Surrogate-model predictions

Li (111) (Im-3m)/Ta (110) (Im-3m) / ML-r2SCAN+rVV10 / ideal work of separation 2.05 J/m^2
P21/m Pt6Si5(001) on Cmce LaOS(201) / ML-r2SCAN+rVV10 (remark: this method failed a lab check: work of separation) / ideal work of separation 1.22 J/m^2
Pnma P2O5(100) on Pnna SnWO4(010) / ML-r2SCAN+rVV10 / ideal work of separation 0.21 J/m^2
YB2 (11-20) (P6/mmm)/SrTl (110) (Pm-3m) / ML-r2SCAN+rVV10 / ideal work of separation 2.06 J/m^2
Cu3Au (111) in contact with diamond-type C (111) / ML-r2SCAN+rVV10 (remark: this method failed its lab check) / ideal work of separation 1.3 J/m^2
Mo3B2 (110) (P4/mbm)/CuI (110) (F-43m) / ML-r2SCAN+rVV10 (remark: this method failed a lab check: work of separation) / ideal work of separation 1.83 J/m^2
R-3m TlSbTe2(01-12) on Fd-3m Ge(111) / ML-r2SCAN+rVV10 / ideal work of separation 1.07 J/m^2
P4/mmm NbIr(110) on C2/m Sr2Ru3O10(100) / ML-r2SCAN+rVV10 / ideal work of separation 3 J/m^2
HfO2 (111) (Fm-3m)/AlN (0001)A (P6_3mc) / ML-r2SCAN+rVV10 / ideal work of separation 2.99 J/m^2
Na (111) (Im-3m)/BaAg5 (0001) (P6/mmm) / ML-r2SCAN+rVV10 / ideal work of separation 1.34 J/m^2
Mo (110) (Im-3m)/HfB2 (10-11) (P6/mmm) / ML-r2SCAN+rVV10 / ideal work of separation 4.9 J/m^2
AgMg (110) in contact with WO2 (111) / ML-r2SCAN+rVV10 (remark: this method has passed no lab check, and failed one on pairs that react) / ideal work of separation 1.49 J/m^2
I4/mcm TiSb2(112) on P63/mmc Co(10-11) / ML-r2SCAN+rVV10 / ideal work of separation 3.04 J/m^2
Im-3m Cr(110) on Im-3m K(110) / ML-r2SCAN+rVV10 / ideal work of separation 0.95 J/m^2
Cu3Al (100) (Pmmn)/Ba3MgNb2O9 (11-20) (P-3m1) / ML-r2SCAN+rVV10 (remark: this method failed a lab check: work of separation) / ideal work of separation 1.12 J/m^2
Fd-3m ScNi2(111) on R-3c Al2O3(0001) / ML-r2SCAN+rVV10 (remark: this method failed a lab check: work of separation) / ideal work of separation 3.33 J/m^2
Fm-3m Li2Se(110) on P21/c As2Se3(010) / ML-r2SCAN+rVV10 / ideal work of separation 0.39 J/m^2
Pt2Te3 (0001) (R-3m)/HoHg (111) (Pm-3m) / ML-r2SCAN+rVV10 / ideal work of separation 1.86 J/m^2
P-6m2 MoP(10-10) on Imma BaAg2(011) / ML-r2SCAN+rVV10 / ideal work of separation 1.76 J/m^2
LaPt2 (110) (Fd-3m)/Pt (110) (Fm-3m) / ML-r2SCAN+rVV10 / ideal work of separation 4.43 J/m^2
P63/mmc TiSe(10-10) on Fm-3m Yb(100) / ML-r2SCAN+rVV10 / ideal work of separation 1.45 J/m^2
Cmcm YGe3(021) on P63/mmc Co(10-10) / ML-r2SCAN+rVV10 / ideal work of separation 3.05 J/m^2
Zr (0001) (P6_3/mmc)/BaTiO3 (110) (P4mm) / ML-r2SCAN+rVV10 (remark: this method failed a lab check: work of separation) / ideal work of separation 2.63 J/m^2
CuAl2 (110) (I4/mcm)/MgO2H2 (0001) (P-3m1) / ML-r2SCAN+rVV10 (remark: this method failed a lab check: work of separation) / ideal work of separation 0.77 J/m^2